Rough figures, taken from calculations and perturbed at random

Formula & Space group & Case & Functional & Result \\
\hline
ordered Hf0.5Zr0.5O2 & Pc & La–vacancy defect pair (La_Zr–V_O), an ordered alloy & approximate hybrid DFT (HSE06) & transition level above valence band (-1/-3) 5.12 eV \\
theta-alumina & - & Mg–N defect pair (Mg_Al–N_O) & approximate hybrid DFT (HSE06) & binding energy (positive if they attract) (Mg_Al(0) + N_O(+2) → Mg_Al–N_O(+2)) 1.02 eV \\
α-quartz silica & - & Ga–S defect pair (Ga_Si–S_O) & approximate hybrid DFT (HSE06) & transition level above valence band (+1/0) 2.28 eV \\
polar orthorhombic hafnium oxide & Pca21 & La–Sr defect pair (La_Hf–Sr_Hf) & approximate hybrid DFT (HSE06) & transition level above valence band (-1/-3) 0.98 eV \\